Properties predicted by machine learning for possibly hypothetical materials (not first-principles results).

Compound  Symmetry  Method  Work function [eV]
(101) tetragonal Pt₅PdRh₄ surface  P4/mmm  ML-r2SCAN  5.0
(1-10) triclinic Os₂₁Ni₇Be₈Dy₁₂ surface  P1  ML-r2SCAN  3.6
(312) cubic MnIrTa₆ surface  Pm-3  ML-r2SCAN  4.0
(100) cubic Al₂Ag surface  Fm-3m  ML-r2SCAN  4.3
(211) cubic VZr₃C surface  Pm-3m  ML-r2SCAN+rVV10  3.4
(13-3) monoclinic AuZr₅N₃ surface  C2/m  ML-r2SCAN  3.4
(10-10) hexagonal SnAg₂Co₂ surface  P6₃/mmc  ML-r2SCAN  4.5
(010) orthorhombic ReW₂Mn surface  Immm  ML-PBEsol  5.0